Surrogate-model predictions

{"formula": "Cmcm NiB (111)/Pmn2_1 Cu2MgSiS4 (010) stack", "xc": "ML-r2SCAN+rVV10", "remark": "this method failed a lab check: work of separation", "work of separation [J/m²]": 0.9}
{"formula": "C2/m Ni3Sn4 (100)/Pnma Cs2S (100) stack", "xc": "ML-r2SCAN+rVV10", "remark": "this method failed a lab check: work of separation", "work of separation [J/m²]": 0.7}
{"formula": "Fm-3m Cu (100)/P2_1/m TiS3 (101) stack", "xc": "ML-r2SCAN+rVV10", "remark": "this method failed a lab check: work of separation", "work of separation [J/m²]": 1.8}
{"formula": "P-3m1 Sc2C (01-11)/Fm-3m Ni (100) stack", "xc": "ML-r2SCAN+rVV10", "work of separation [J/m²]": 3.6}
{"formula": "P-42_1m BaS3 (001)/P-1 Ca2V2O7 (100) stack", "xc": "ML-r2SCAN+rVV10", "work of separation [J/m²]": 0.7}
{"formula": "P6_3/mmc C (0001)/Fm-3m ScSe (100) stack", "xc": "ML-r2SCAN+rVV10", "work of separation [J/m²]": 0.3}
{"formula": "P6/mmm AlB2 (0001)/R-3 CaPdF6 (01-12) stack", "xc": "ML-r2SCAN+rVV10", "remark": "this method failed a lab check: work of separation", "work of separation [J/m²]": 5.6}
{"formula": "P-6m2 MoP (10-11)/Pm-3m YPd3 (100) stack", "xc": "ML-r2SCAN+rVV10", "work of separation [J/m²]": 3.5}
{"formula": "Fm-3m ThN(111) on Pm-3m YB6(111)", "xc": "ML-r2SCAN+rVV10", "work of separation [J/m²]": 3}
{"formula": "Pbcn W2C (111)/Pnma NiSi (011) stack", "xc": "ML-r2SCAN+rVV10", "work of separation [J/m²]": 3.9}
{"formula": "P6_3/mmc NiSb (10-10)/Pna2_1 MgSiN2 (100) stack", "xc": "ML-r2SCAN+rVV10", "remark": "this method failed a lab check: work of separation", "work of separation [J/m²]": 1}
{"formula": "Fm-3m NbN(100) on P4/mbm Nb3Si2(100)", "xc": "ML-r2SCAN+rVV10", "work of separation [J/m²]": 2.9}
{"formula": "Fm-3m Rb2PtCl6(100) on Fm-3m K2PtCl6(100)", "xc": "ML-r2SCAN+rVV10", "work of separation [J/m²]": 0.2}
{"formula": "Fm-3m KBr(100) on P213 RuSi(110)", "xc": "ML-r2SCAN+rVV10", "work of separation [J/m²]": 0.4}
{"formula": "I4/mmm TiGa3 (001)/P-3m1 Sb2Te (0001) stack", "xc": "ML-r2SCAN+rVV10", "work of separation [J/m²]": 1.3}
{"formula": "Ba (110)/BaO (110) (rock salt structure) interface", "xc": "ML-r2SCAN+rVV10", "remark": "this method failed a lab check: a work of adhesion's change between two substrates", "work of separation [J/m²]": 0.9}
{"formula": "Y (0001)/BeAl2O4 (100) (olivine structure) interface", "xc": "ML-r2SCAN+rVV10", "remark": "this method failed a lab check: a work of adhesion's change between two substrates", "work of separation [J/m²]": 2.5}
{"formula": "C2/m TaSb2 (001)/P-3m1 Mg3Sb2 (10-11) stack", "xc": "ML-r2SCAN+rVV10", "remark": "this method failed a lab check: work of separation", "work of separation [J/m²]": 1.4}
{"formula": "Pnnm CrB4(100) on Fm-3m YSb(100)", "xc": "ML-r2SCAN+rVV10", "work of separation [J/m²]": 2.6}
{"formula": "P4/mmm TaRu(101) on Fddd RuAl2(111)", "xc": "ML-r2SCAN+rVV10", "remark": "this method failed a lab check: work of separation", "work of separation [J/m²]": 3.4}
{"formula": "I4/mcm CoSn2 (110)/Fm-3m Li3Sb (111) stack", "xc": "ML-r2SCAN+rVV10", "remark": "this method failed a lab check: work of separation", "work of separation [J/m²]": 1.1}
{"formula": "Ni(111) on CaMoO4(112) (scheelite structure)", "xc": "ML-r2SCAN+rVV10", "remark": "this method failed a lab check: a work of adhesion's change between two substrates", "work of separation [J/m²]": 1}
{"formula": "R3m Sb2TeSe2(0001) on P-31m CaSb2O6(10-11)", "xc": "ML-r2SCAN+rVV10", "work of separation [J/m²]": 0.3}
{"formula": "Pm-3m AuZn (110)/I4/mmm La2BiO2 (101) stack", "xc": "ML-r2SCAN+rVV10", "work of separation [J/m²]": 1.3}